Estimates from a network trained on simulations for possibly hypothetical materials (not first-principles results)

ML-r2SCAN+U run on orthorhombic RbVO5P (P2_12_12_1), evaluated at temperature T = 300 K finished: median velocity of the phonons responsible for heat conduction = 1.97 km/s
ML-DFT (r2SCAN) run on monoclinic VHf4Se8 (C2/m) finished: DOS at EF = 0.292 per eV per atom
ML-DFT (r2SCAN) run on orthorhombic In2GeSe3 (Cmc2_1), evaluated at temperature T = 300 K finished: upper cut-off frequency enclosing 50% of the integrated spectral thermal conductivity κ(ω) = 26.6 cm⁻¹
ML-r2SCAN+rVV10 run on tetragonal NiGeS3 (P4/mmm) finished: largest phonon band gap = 32 cm⁻¹
ML-DFT (r2SCAN) run on rhombohedral PtPd6Si (R-3) finished: C11 = 243 GPa
ML-DFT (r2SCAN) run on Ca6Y2Al4O15 (C2) finished: maximum d33 over all directions = 3.4 pC/N
ML-r2SCAN+rVV10 run on rhombohedral C24H23IO3 (R3m) finished: energy separation ΔE to the next valence band = 0.004 eV
ML-DFT (r2SCAN) run on rhombohedral Ga3ScYLa3O12 (R3) finished: estimated minimum direct band gap = 4.91 eV